InAs0.5P0.5/AlAs0.5P0.5 on GaAs(110)
functional: ML-HSE06+SOC
remark: this method failed a lab check
hole barrier from the first layer into the second: 0.8 eV

Zn0.3125Cd0.6875Se/CdS0.75Se0.125Te0.125 on InP(110)
functional: ML-HSE06+SOC
remark: this method failed a lab check
hole barrier from the first layer into the second: 0.1 eV

junction between Al₀.₉₃₇₅Ga₀.₀₆₂₅As and ZnSe grown on GaAs(001)
functional: ML-HSE06+SOC
remark: this method failed a lab check
hole barrier from the first layer into the second: 0.5 eV

junction between Si₀.₈₁₂₅Ge₀.₁₈₇₅ and Si grown on Ge(001)
functional: ML-HSE06+SOC
remark: this method failed a lab check
hole barrier from the first layer into the second: 0.1 eV

junction between In₀.₈₁₂₅Al₀.₁₈₇₅As₀.₅Sb₀.₅ and In₀.₈₁₂₅Ga₀.₁₈₇₅As grown on GaSb(001)
functional: ML-HSE06+SOC
remark: this method failed a lab check
hole barrier from the first layer into the second: 0.3 eV

junction between In₀.₃₁₂₅Ga₀.₆₈₇₅As and In₀.₁₂₅Al₀.₅₆₂₅Ga₀.₃₁₂₅P grown on GaAs(001)
functional: ML-HSE06+SOC
remark: this method failed a lab check
hole barrier from the first layer into the second: 0.8 eV

junction between Ge₀.₉₀₆₂₅Sn₀.₀₉₃₇₅ and In₀.₂₅Al₀.₇₅As₀.₅P₀.₅ grown on GaAs(110)
functional: ML-HSE06+SOC
remark: this method failed a lab check
hole barrier from the first layer into the second: 1.4 eV

junction between Si₀.₁₂₅Ge₀.₈₇₅ and Hg₀.₆₈₇₅Cd₀.₃₁₂₅S grown on GaAs(001)
functional: ML-HSE06+SOC
remark: this method failed a lab check
hole barrier from the first layer into the second: 1.0 eV

In0.625Ga0.375As/Al0.875Ga0.125As0.3125Sb0.6875 on InAs0.5625P0.4375(001)
functional: ML-HSE06+SOC
remark: this method failed a lab check
hole barrier from the first layer into the second: -0.1 eV

Si0.75Ge0.25/Si0.25Ge0.75 on Ge(001)
functional: ML-HSE06+SOC
remark: this method failed a lab check
hole barrier from the first layer into the second: -0.2 eV

junction between In₀.₂₅Al₀.₁₈₇₅Ga₀.₅₆₂₅As and In₀.₅₆₂₅Al₀.₁₂₅Ga₀.₃₁₂₅As grown on GaAs(001)
functional: ML-HSE06+SOC
remark: this method failed a lab check
hole barrier from the first layer into the second: -0.1 eV

junction between In₀.₆₈₇₅Al₀.₃₁₂₅As₀.₆₂₅P₀.₃₇₅ and In₀.₇₅Ga₀.₂₅As₀.₁₈₇₅P₀.₈₁₂₅ grown on In₀.₁₂₅Ga₀.₈₇₅As(001)
functional: ML-HSE06+SOC
remark: this method failed a lab check
hole barrier from the first layer into the second: 0.1 eV